crystal; space group; functional; reflectance below the gap
Cs2YReSi3N8; P3m1; ML-r2SCAN meta-GGA; 0.151